## hexagonal HfCo6Si6 in P6/mmm, no. 191, neutral Hf vacancy (VHf), Hf-rich conditions
ML-r2SCAN results
defect formation energy: 2.63 eV

## triclinic SrGeS3 in P-1, no. 2, neutral Sr vacancy (VSr), Sr-rich conditions
ML-r2SCAN results
defect formation energy: 7.29 eV

## orthorhombic Ir2B in Pnnm, no. 58, neutral B vacancy (VB), B-rich conditions
ML-r2SCAN results
defect formation energy: 0.88 eV

## orthorhombic MgNbO3 in Pnma, no. 62, neutral Mg vacancy (VMg), Mg-rich conditions
ML-r2SCAN results
defect formation energy: 1.35 eV

## wurtzite manganese(II) selenide, neutral Se vacancy (VSe), Se-rich conditions
ML-r2SCAN results
defect formation energy: 4.19 eV

## monoclinic Mg3CuIrO6 in C2/c, no. 15, neutral O vacancy (VO), O-rich conditions
ML-r2SCAN results
defect formation energy: 3.45 eV

## trigonal Ge2Te3 in P-31c, no. 163, neutral Te vacancy (VTe), Te-rich conditions
ML-r2SCAN results
defect formation energy: 0.96 eV

## TbCuAs2 in P4/nmm, neutral Tb vacancy, Tb-rich
ML-r2SCAN results
defect formation energy: 5.41 eV

## tetragonal Mg3AsP in I4/mcm, no. 140, neutral P vacancy (VP), P-rich conditions
ML-r2SCAN results
defect formation energy: 3.90 eV

## cubic Rh3PdIn4 in Im-3m, no. 229, neutral Pd vacancy (VPd), Pd-rich conditions
ML-r2SCAN results
defect formation energy: 0.59 eV

## LiInSeS in I212121, neutral In vacancy, In-rich
ML-r2SCAN+rVV10 results
defect formation energy: 4.64 eV

## hexagonal GeHPtN3 in P63/m, no. 176, neutral N vacancy (VN), N-rich conditions
ML-r2SCAN results
defect formation energy: 1.50 eV

## cubic Mg4Ag2HgP4 in Im-3, no. 204, neutral Ag vacancy (VAg), Ag-rich conditions
ML-r2SCAN results
defect formation energy: 0.72 eV

## tetragonal Zn2Ga6Cu2N3 in P4/n, no. 85, neutral N vacancy (VN), N-rich conditions
ML-r2SCAN results
defect formation energy: 1.05 eV

## hexagonal Ti4Si2N3 in P63/mmc, no. 194, neutral N vacancy (VN), N-rich conditions
ML-r2SCAN results
defect formation energy: 2.82 eV

## orthorhombic K2Na2VMo3O12 in Fmmm, no. 69, neutral vanadium vacancy (Vac_V), V-rich conditions
ML-r2SCAN results
defect formation energy: 4.36 eV

## monoclinic Pr6Zn3Ni3AgIr6 in C2/m, no. 12, neutral Pr vacancy (VPr), Pr-rich conditions
ML-PBEsol results
defect formation energy: 3.45 eV

## Zn5InGaO8 in P21/m, neutral Zn vacancy, Zn-rich
ML-r2SCAN results
defect formation energy: 6.05 eV

## monoclinic MgPt4Sn in Pc, no. 7, neutral Sn vacancy (VSn), Sn-rich conditions
ML-r2SCAN results
defect formation energy: 2.25 eV

## hexagonal magnesium aluminum oxide (MgAl2O4) in P63, no. 173, neutral Mg vacancy (VMg), Mg-rich conditions
ML-r2SCAN results
defect formation energy: 9.90 eV

## monoclinic C6H8CdO2As2 in P21/m, no. 11, neutral Cd vacancy (VCd), Cd-rich conditions
ML-r2SCAN+rVV10 results
defect formation energy: 2.73 eV

## tetragonal Ba2Ag2MgO2Se2 in I4/mmm, no. 139, neutral Ag vacancy (VAg), Ag-rich conditions
ML-r2SCAN results
defect formation energy: 0.45 eV

## cubic ordered In0.75Ga0.25As in P-43m, no. 215, neutral As vacancy (VAs), As-rich conditions
ML-r2SCAN+rVV10 results
defect formation energy: 2.71 eV

## Zn2Mo5Te12 in Fmm2, neutral Zn vacancy, Zn-rich
ML-r2SCAN results
defect formation energy: 1.77 eV